Estimates, from a fitted model

For each compound: ML-estimated C33 [GPa]; ML-estimated thermal conductivity [W/mK]; ML-estimated melting temperature T_m [kelvin]
trigonal Sr(HO)$_{2}$ (P$\bar{3}$m1): 35.2 8.5 1007
Ba$_{2}$GeO$_{4}$: 128 2.17 1880
NiH$_{2}$: 221 40.3 902
Lu$_{2}$Te$_{8}$SbTl$_{2}$Ga: 58 0.420 1001
Nb0.7Ta0.3BiO4: 164 1.11 1462
MnZn$_{4}$F$_{12}$: 134 2.26 1000
YbB$_{2}$CI$_{2}$: 53 4.00 1349
Ni$_{1.02}$Se$_{0.4}$O$_{1.6}$: 247 5.0 1572